ML estimates for known or invented materials (not simulated directly):

Q: What does ML-HSE06 give for Hg5Ta2O10 in P1?
A: The estimated E$_{gap}$ is 2.68 eV.

Q: What does ML-HSE06 give for monoclinic As$_{2}$H$_{16}$O$_{2}$Y$_{8}$ in P2$_{1}$/c?
A: The estimated E$_{gap}$ is 1.04 eV.

Q: What does ML-HSE06 give for orthorhombic IrLi$_{3}$O$_{3}$ in Immm?
A: The estimated E$_{gap}$ is 1.96 eV.

Q: What does ML-G0W0 with spin-orbit coupling give for monoclinic ordered NbSe$_{1.5}$S$_{1.5}$ in Pm?
A: The estimated E$_{gap}$ is 1.06 eV.

Task: estimate the ML-HSE06 result for Sn2H16Se14SBr4O6 in P-1.
Answer: estimated E$_{gap}$ 2.10 eV

Q: What does ML-HSE06 give for tetragonal Ac$_{2}$O$_{4}$Sr in I$\bar{4}$2d?
A: The estimated E$_{gap}$ is 4.99 eV.

Q: What does ML-HSE06 give for monoclinic C$_{2}$Ge$_{2}$Mg$_{3}$O$_{13}$Sr$_{2}$ in P2$_{1}$/c?
A: The estimated E$_{gap}$ is 5.86 eV.

Task: estimate the ML-HSE06 result for monoclinic Cs$_{4}$Hg$_{3}$S$_{5}$Te$_{4}$ in Cm.
Answer: estimated E$_{gap}$ 1.77 eV

Task: estimate the ML-HSE06 result for triclinic O$_{40}$Sn$_{3}$Ti$_{16}$V in P1.
Answer: estimated E$_{gap}$ 2.76 eV

Q: What does ML-HSE06 with spin-orbit coupling give for orthorhombic As$_{2}$Bi$_{9}$O$_{18}$Sb in Pmc2$_{1}$?
A: The estimated E$_{gap}$ is 2.78 eV.

Task: estimate the ML-DD-r2SCANH with spin-orbit coupling result for monoclinic C$_{10}$H$_{12}$CuN$_{8}$S$_{2}$ in P2$_{1}$/c.
Answer: estimated E$_{gap}$ 4.71 eV

Task: estimate the ML-HSE06 result for monoclinic As$_{2}$S$_{8}$Sr$_{3}$ in P2$_{1}$/c.
Answer: estimated E$_{gap}$ 2.55 eV

Q: What does ML-GW (G0W0 from r2SCAN) give for tetragonal CdCu$_{2}$GeS$_{4}$ in I$\bar{4}$2m?
A: The estimated E$_{gap}$ is 1.08 eV.

Task: estimate the ML-HSE06+D3 result for tetragonal Al$_{2}$S$_{4}$Sr in I$\bar{4}$.
Answer: estimated E$_{gap}$ 4.77 eV

Task: estimate the ML-HSE06 result for C19H16AuClN2 in Cc.
Answer: estimated E$_{gap}$ 3.62 eV

Q: What does ML-G0W0 from HSE06 with spin-orbit coupling give for tetragonal Ac$_{2}$Br$_{2}$IO$_{3}$Y in P4/nmm?
A: The estimated E$_{gap}$ is 5.60 eV.